Machine-learning estimates, not calculations

ML-hybrid DFT (HSE06) gives a pair made of carbon substituting for hafnium and fluorine substituting for oxygen in o-HfO2 [Pca21] (remark: shallow levels aren't counted) an ε(1+/1-) − Ev of 4.17 eV.

ML-estimated hybrid DFT (HSE06) gives a pair made of carbon substituting for silicon and tellurium substituting for oxygen in low quartz (SiO2) (remark: shallow levels aren't counted) an ε(1+/0) − Ev of 2.16 eV.

ML-hybrid DFT (HSE06) gives a pair made of carbon substituting for oxygen and strontium substituting for aluminum in α-Al2O3 (remark: shallow levels aren't counted) an ε(2-/3-) − Ev of 5.35 eV.